Machine-learning estimates, not calculations

ML-HSE06 run on SiC (F-43m), Sn substituting C and migrating via a C vacancy carrying total charge 0, 3C finished: long-range migration barrier = 6.39 eV
ML-predicted r2SCAN run on HfO2 (Pca21), interstitial carbon diffusion, polar orthorhombic, charge +2 finished: migration enthalpy = 1.41 eV